Output of a DFT surrogate for possibly hypothetical materials (not first-principles results):

With ML-HSE06, we obtain for Rb5NaBr6 [C2/m] an estimated band gap in the presence of spin-orbit coupling of 5.25 eV. With ML-r2SCAN, we obtain for TiSi₂N₄ [Fd-3m, no. 227] an energy separation ΔE to the next valence band of 0.005 eV. Calculations on LaCo₄Ga₈ [Cmcm, no. 63] with ML-r2SCAN yield a 450 nm reflectance of 49.0 %. With ML-r2SCAN, we obtain for Bi₂MgO₄ [C2/m, no. 12] a linear birefringence of 0.229.